Machine-learning estimates, not calculations

MgPd(110) [Pm-3m]/SrMg2N2(0001) [P-3m1] junction
functional: surrogate r2SCAN+rVV10
remark: this method failed a lab check: work of separation
work of separation: 1.33 J m-2

Sr(0001) [P6_3/mmc]/Hf(0001) [P6_3/mmc] junction
functional: surrogate r2SCAN+rVV10
work of separation: 1.83 J m-2

Ag(001) bonded to TaN-terminated TaN(11−21) (ε-TaN structure)
functional: surrogate r2SCAN+rVV10
remark: this method has passed no lab check, and failed one on pairs that react
work of separation: 2 J m-2

BaF2(110) [Fm-3m]/ScN(100) [Fm-3m] junction
functional: surrogate r2SCAN+rVV10
work of separation: 0.62 J m-2

TiCoSb(110) [F-43m]/MoS2(0001) [R3m] junction
functional: surrogate r2SCAN+rVV10
work of separation: 0.78 J m-2

GaN(111)A [F-43m]/Zr2N2S(0001) [P6_3/mmc] junction
functional: surrogate r2SCAN+rVV10
work of separation: 3.11 J m-2

P63/mmc CrSb(0001) on P-3m1 CaCd2Sb2(0001)
functional: surrogate r2SCAN+rVV10
remark: this method failed a lab check: work of separation
work of separation: 1.25 J m-2

Na(100) [Im-3m]/Ta(110) [Im-3m] junction
functional: surrogate r2SCAN+rVV10
work of separation: 1.2 J m-2